Estimates from a network trained on simulations:

When Sr4SbAsO (I4mm) (300 K) is calculated with ML-r²SCAN+rVV10, the isotopically pure lattice thermal conductivity is 1.9 W/(m K).
When the β-Ga2O3/β-AlInxGa1−xO3 (x = 0.25) heterojunction, pseudomorphic on β-Al0.75Ga1.25O3(001) is calculated with an ML model of a dielectric-dependent hybrid + SOC (remark: this method failed a lab check), the hole barrier from the first layer into the second is 0.1 eV.